{"formula": "Sr4Ca2In5Fe4Ge6", "sg": "Cm", "xc": "ML-r²SCAN", "imaginary dielectric function ε_2 (interband only) at 2 eV": 18.4}
{"formula": "cubic Mn3Ga8", "sg": "#221", "xc": "ML-r²SCAN", "imaginary dielectric function ε_2 (interband only) at 2 eV": 26.6}
{"formula": "rhombohedral NbGa8Fe2Pd2", "sg": "#166", "xc": "ML-r²SCAN", "imaginary dielectric function ε_2 (interband only) at 2 eV": 24.0}
{"formula": "IrCu48Sn15", "sg": "Fmm2", "xc": "ML-r²SCAN", "imaginary dielectric function ε_2 (interband only) at 2 eV": 16.3}
{"formula": "rhombohedral Hf2GaC", "sg": "#160", "xc": "ML-r²SCAN", "imaginary dielectric function ε_2 (interband only) at 2 eV": 15.7}
{"formula": "Sc3Au4Sn4", "sg": "Immm", "xc": "ML-r²SCAN", "imaginary dielectric function ε_2 (interband only) at 2 eV": 25.4}
{"formula": "monoclinic YRh4Pt4", "sg": "#8", "xc": "ML-r²SCAN", "imaginary dielectric function ε_2 (interband only) at 2 eV": 24.7}
{"formula": "monoclinic Y2Mg3Zn2", "sg": "#12", "xc": "ML-r²SCAN", "imaginary dielectric function ε_2 (interband only) at 2 eV": 13.9}